formula; space group; case; theory; remark; result
Hf₂Ge(112) (I4/mcm)/yttrium hexaboride (111) (Pm-3m) junction; -; -; ML-r²SCAN+rVV10; this method failed a lab check; work per unit area to separate the interface into two free surfaces 2.7 J/m^2
Rh₂CuAl; #123; -; ML-DFT (r2SCAN); -; intrinsic resistivity at 300 K 8 uOhm cm
Sc₂RhGa; #12; -; ML-DFT (r2SCAN); -; bulk modulus K 101 GPa
AlSe₂O₅F; #13; -; ML-DFT (r2SCAN); -; mean linear CTE at 300 K 12 ppm/°C
monolayer SnO on Cu3Au(111); -; -; ML-r²SCAN+rVV10 with HSE06 band edges; this method failed a lab check; Schottky barrier to the conduction band 1.5 eV
Sc₇Zr₂; #63; -; ML-DFT (r2SCAN); -; elastic shear modulus 33 GPa
C₁₅H₁₇FP₂Ag₂; #2; -; ML-r²SCAN+rVV10; -; estimated band-gap energy 3.2 eV
Sc₂Pt₃Ga₉ (010) surface; #15; -; ML-DFT (r2SCAN); -; work function φ 4.3 eV
amorphous Ti0.7Sc0.3O1.85 on In2AsP; -; -; ML-r²SCAN with hybrid band edges; "a learned potential made the glass; this method failed a lab check"; conduction band offset E_c(insulator) − E_c(semiconductor) 1.8 eV
GeTaN₃; #31; Ta vacancy migration, ion charge: 2, path: the easiest; ML-r²SCAN on a learned potential's paths; -; migration energy ΔE_m 2.7 eV
Fm-3m Mg2Ge(111) on C2/m As2Te3(001), fit 2; -; -; ML-r²SCAN+rVV10 with HSE06 band edges; -; valence band offset E_v(film) − E_v(substrate) 0.4 eV
xenon tetrafluoride (10-2) (P2₁/c) grown on PZT 50/50 (110) (I4mm) [perovskite (100)]; -; -; ML-r²SCAN+rVV10 with HSE06 band edges; -; valence band offset E_v(film) − E_v(substrate) -2.5 eV